Estimated by a model fitted to DFT

Crystal	Theory	Remark	Work of separation [J m⁻²]
MnGa(001)/WS2(0001)	estimated r2SCAN+rVV10	this method failed a lab check: work of separation	1.16
SrZn2P2(10-11)/Ge(110)	estimated r2SCAN+rVV10	-	0.75
NiAl(110)/MgWO4(110)	estimated r2SCAN+rVV10	this method failed a lab check: work of separation	1.01
tetragonal YSi2(101)/ThGe(100)	estimated r2SCAN+rVV10	-	1.53